Learned estimates of DFT results for known or invented materials (not first-principles results)

ML-r2SCAN gives the Rh3Se8/boron phosphide (110) interface an energy per unit interface area of 1.53 J m-2. ML-r2SCAN predicts that the cadmium/Ga2AsSb (001) interface has an energy per unit interface area of 0.47 J m-2. ML-r2SCAN gives the Y5Ge3/aluminum nitride (0001) interface an energy per unit interface area of 1.53 J m-2. ML-r2SCAN predicts that the Ni2In3/gallium phosphide (110) interface has an energy per unit interface area of 0.98 J m-2. ML-r2SCAN predicts that the molybdenum mononitride/In2AsP (001) interface has an energy per unit interface area of -2.24 J m-2. ML-r2SCAN predicts that the pentamolybdenum trisilicide/gallium phosphide (001) interface has an energy per unit interface area of 1.42 J m-2. ML-r2SCAN gives the titanium hydride/4H-SiC (0001) interface an energy per unit interface area of 0.96 J m-2. ML-r2SCAN gives the Ta3B4/silicon (001) interface an energy per unit interface area of 1.76 J m-2. ML-r2SCAN predicts that the TaPd2/zinc selenide (001) interface has an energy per unit interface area of 1.00 J m-2. ML-r2SCAN predicts that the barium monosilicide/Cd2SeTe (110) interface has an energy per unit interface area of -1.46 J m-2. ML-r2SCAN gives the RuGa/AlGaAs2 (001) interface an energy per unit interface area of 0.88 J m-2. ML-r2SCAN gives the dimolybdenum boride/H-terminated diamond (001) interface an energy per unit interface area of 3.28 J m-2.